Approximate values: calculated results with some random noise added.

Approximate HSE06 puts the binding energy of the complex (E$_F$ at midgap, > 0 is attractive) for the As-vacancy pair (As$_{\mathrm{Si}}$–Vac$_{\mathrm{Si}}$) in zincblende SiGe (F$\bar{4}$3m, alloy with ordered site occupancy) (remark: As_Si–v_Si(-1) can rearrange into a lower defect) at about 0.43 eV.
At the approximate PBE0 level, the binding energy of the complex ((Na$_{\mathrm{Ca}}$–Na$_{\mathrm{Ca}}$)$^{+1}$ from Na$_{\mathrm{Ca}}^{0}$ + Na$_{\mathrm{Ca}}^{+1}$, > 0 is attractive) for the Na-Na pair (Na$_{\mathrm{Ca}}$–Na$_{\mathrm{Ca}}$) in calcium fluoride (Fm$\bar{3}$m) is about 0.18 eV.
For the Ge-Y pair (Ge$_{\mathrm{Zr}}$–Y$_{\mathrm{Zr}}$) in baddeleyite (zirconia), the approximate r²SCAN binding energy of the complex ((Ge$_{\mathrm{Zr}}$–Y$_{\mathrm{Zr}}$)$^{0}$ from Ge$_{\mathrm{Zr}}^{+1}$ + Y$_{\mathrm{Zr}}^{-1}$, > 0 is attractive) is 0.70 eV.
Approximate HSE06 puts the binding energy of the complex ((Be$_{\mathrm{C}}$–C$_{\mathrm{i}}$)$^{0}$ from Be$_{\mathrm{C}}^{-1}$ + C$_{\mathrm{i}}^{+1}$, > 0 is attractive) for the Be-C pair (Be$_{\mathrm{C}}$–C$_{\mathrm{i}}$) in carbon (Fd$\bar{3}$m) (remark: Be_C–C_i(0) has rearranged away from the named sites) at about 6.3 eV.
Using approximate HSE06, we find that the binding energy of the complex ((Au$_{\mathrm{Si}}$–C$_{\mathrm{Si}}$)$^{0}$ from Au$_{\mathrm{Si}}^{0}$ + C$_{\mathrm{Si}}^{0}$, > 0 is attractive) for Au on Si's site next to C on Si's site in diamond cubic Si (Fd-3m) is 0.53 eV.
As for the Hf-N pair (Hf$_{\mathrm{Zr}}$–N$_{\mathrm{O}}$) in m-zirconia, the binding energy of the complex (E$_F$ at the CBM, > 0 is attractive) with approximate HSE06 comes out at 0.30 eV.
Next is the vacancy-H pair (Vac$_{\mathrm{O}}$–H$_{\mathrm{i}}$) in cubic scandium oxide (remark: the atom fills the vacancy), where approximate PBE0 puts the binding energy of the complex ((Vac$_{\mathrm{O}}$–H$_{\mathrm{i}}$)$^{0}$ from Vac$_{\mathrm{O}}^{+1}$ + H$_{\mathrm{i}}^{-1}$, > 0 is attractive) at 1.08 eV.
Entry for the Sc-Si pair (Sc$_{\mathrm{Hf}}$–Si$_{\mathrm{Hf}}$) in polar orthorhombic hafnium oxide (Pca2$_1$): approximate r²SCAN binding energy of the complex ((Sc$_{\mathrm{Hf}}$–Si$_{\mathrm{Hf}}$)$^{-1}$ from Sc$_{\mathrm{Hf}}^{-1}$ + Si$_{\mathrm{Hf}}^{0}$, > 0 is attractive) = -0.07 eV.
This section concerns the F-vacancy pair (F$_{\mathrm{N}}$–Vac$_{\mathrm{Ga}}$) in gallium nitride, whose binding energy of the complex ((F$_{\mathrm{N}}$–Vac$_{\mathrm{Ga}}$)$^{+1}$ from F$_{\mathrm{N}}^{+2}$ + Vac$_{\mathrm{Ga}}^{-1}$, > 0 is attractive) in approximate HSE06 is about 2.46 eV.
Approximate PBE0 puts the binding energy of the complex ((N$_{\mathrm{O}}$–Ta$_{\mathrm{Hf}}$)$^{+3}$ from N$_{\mathrm{O}}^{+2}$ + Ta$_{\mathrm{Hf}}^{+1}$, > 0 is attractive) for the N-Ta pair (N$_{\mathrm{O}}$–Ta$_{\mathrm{Hf}}$) in monoclinic hafnium oxide at about -0.04 eV.
Approximate HSE06 puts the binding energy of the complex (E$_F$ at the CBM, > 0 is attractive) for the Al-Y pair (Al$_{\mathrm{Zr}}$–Y$_{\mathrm{Zr}}$) in m-zirconia at about 0.19 eV.
